{"compound": "monoclinic LiTeOF5", "space_group": "C2/m, No. 12", "method": "ML-r²SCAN", "m_e* [m_e]": 1.1}
{"compound": "triclinic Hg3MoO6 (mercury molybdenum oxide)", "space_group": "P-1, No. 2", "method": "ML-r²SCAN+U", "m_e* [m_e]": 0.6}
{"compound": "monoclinic TaVO3F4", "space_group": "Cc, No. 9", "method": "ML-r²SCAN", "m_e* [m_e]": 2.7}
{"compound": "tetragonal ordered Mg0.5Hg0.5S", "space_group": "I-42d, No. 122", "method": "ML-r²SCAN", "m_e* [m_e]": 0.21}
{"compound": "SrCoO2Cl", "space_group": "Cmcm", "method": "ML-r²SCAN+U", "m_e* [m_e]": 1.9}
{"compound": "orthorhombic Fr2Rb3Li5La5Br25", "space_group": "I222, No. 23", "method": "ML-r²SCAN+rVV10", "m_e* [m_e]": 21}
{"compound": "Mg2ZnSe2S", "space_group": "C2", "method": "ML-r²SCAN", "m_e* [m_e]": 0.22}
{"compound": "tetragonal K2PuI6 (potassium plutonium iodide)", "space_group": "P42/mnm, No. 136", "method": "ML-r²SCAN+rVV10", "m_e* [m_e]": 13}
{"compound": "rhombohedral CaNi(SeO4)2", "space_group": "R-3, No. 148", "method": "ML-r²SCAN+U", "m_e* [m_e]": 0.5}
{"compound": "monoclinic Na2SnSe3 (sodium tin selenide)", "space_group": "P21/c, No. 14", "method": "ML-r²SCAN+rVV10", "m_e* [m_e]": 0.3}
{"compound": "trigonal SrMgZnN2 (strontium magnesium zinc nitride)", "space_group": "P3m1, No. 156", "method": "ML-r²SCAN", "m_e* [m_e]": 0.20}
{"compound": "triclinic C20H24As2Cl2O4S4", "space_group": "P-1, No. 2", "method": "ML-r²SCAN+rVV10", "m_e* [m_e]": 5}
{"compound": "monoclinic RbNbI2Cl2O", "space_group": "C2, No. 5", "method": "ML-r²SCAN+rVV10", "m_e* [m_e]": 2.5}
{"compound": "orthorhombic YAs3S9", "space_group": "Cmcm, No. 63", "method": "ML-r²SCAN", "m_e* [m_e]": 1.1}
{"compound": "Mg2MnTiO6", "space_group": "R3", "method": "ML-r²SCAN+U", "m_e* [m_e]": 2.6}
{"compound": "tetragonal Ca2HBr2F", "space_group": "P-4m2, No. 115", "method": "ML-r²SCAN", "m_e* [m_e]": 0.7}